# Neural-network predictions for real and hypothetical materials (not calculations)

ML-r2SCAN+rVV10 gives Sb10H10I2 (P21) a bulk modulus of 11.0 GPa.
ML-r2SCAN meta-GGA predicts that a-Ti23Si8Hf2.3O66.7 (remark: a learned potential made the glass) has a total dielectric constant (electronic + ionic) of 17.8.